Learned estimates of DFT results for known or invented materials (not first-principles results):

ML-r²SCAN predicts that intermetallic HfIr3 in #221 has a vibrational free energy F_vib at T = 100 K of 21.5 meV per atom.
ML-r²SCAN predicts that Ni2Sn3O8 in C2/m has a vibrational free energy F_vib at T = 100 K of 66.8 meV per atom.
ML-r²SCAN gives BCoPO in #129 a vibrational free energy F_vib at T = 100 K of 78.1 meV per atom.
ML-r²SCAN+rVV10 predicts that Sc3TlBAs9Se22 in #19 has a vibrational free energy F_vib at T = 100 K of 21.9 meV per atom.
ML-r²SCAN+rVV10 predicts that GaSiAsSe in #156 has a vibrational free energy F_vib at T = 100 K of 34.2 meV per atom.
ML-r²SCAN predicts that bismuth(III) arsenate (BiAsO4) in #2 has a vibrational free energy F_vib at T = 100 K of 64.1 meV per atom.
ML-r²SCAN predicts that intermetallic AgCuMo2 in #63 has a vibrational free energy F_vib at T = 100 K of 26.5 meV per atom.
ML-r²SCAN gives the silver gold fluoride AgAuF6 in #2 a vibrational free energy F_vib at T = 100 K of 42.6 meV per atom.
ML-r²SCAN predicts that the zinc titanium oxide Zn2Ti3O8 in #212 has a vibrational free energy F_vib at T = 100 K of 68.9 meV per atom.
ML-r²SCAN predicts that La3AlTe6 in P21212 has a vibrational free energy F_vib at T = 100 K of 12.3 meV per atom.
ML-r²SCAN+U gives Cr2NiAg5Cl2F14 in R3m a vibrational free energy F_vib at T = 100 K of 39.3 meV per atom.
ML-r²SCAN predicts that intermetallic Zr5Ni3 in #193 has a vibrational free energy F_vib at T = 100 K of 19.7 meV per atom.
ML-r²SCAN predicts that Ba3Sr9Al8Te4O20 in #12 has a vibrational free energy F_vib at T = 100 K of 55.3 meV per atom.
ML-r²SCAN gives the indium platinum oxide InPt3O8 in #186 a vibrational free energy F_vib at T = 100 K of 71.1 meV per atom.
ML-r²SCAN predicts that calcium pyroantimonate (Ca2Sb2O7) in #227 has a vibrational free energy F_vib at T = 100 K of 68.0 meV per atom.
ML-r²SCAN+U gives the iron chromium oxide FeCrO3 in #2 a vibrational free energy F_vib at T = 100 K of 72.3 meV per atom.